Rough figures, taken from calculations and perturbed at random

Formula  Space group  Case  Theory  Remark  Result
rhombohedral LaAlO3  R-3c, rhombohedral  Sr–Mg complex (Sr_{La}–Mg_{Al})  approximate hybrid DFT (HSE06)  -  (0/2−) charge transition level above the VBM 0.98 eV
wurtzite BeO  P63mc  Li on Be's site next to interstitial H  approximate hybrid DFT (HSE06)  -  binding energy (Li_{Be}^- + H_{i}^+ -> (Li_{Be}–H_{i})^0, energy cost of separating the pair) 0.97 eV
bixbyite In2O3  Ia-3, cubic  C–C complex (C_{O}–C_{O})  approximate hybrid DFT (HSE06)  C_O–C_O(+8) is lower with its parts further apart; C_O–C_O(+8) may not be converged; C_O–C_O(+6) may not be converged; a level of C_O–C_O may be missing  (8+/6+) charge transition level above the VBM 0.02 eV
InGaZnO4  P2/m, monoclinic  Sn–Hf complex (Sn_{Ga}–Hf_{In}), an ordered alloy  approximate hybrid DFT (HSE06)  Hf_In–Sn_Ga(+2) can rearrange into a lower defect  binding energy (neutral pair from neutral constituents, energy cost of separating the pair) 0.23 eV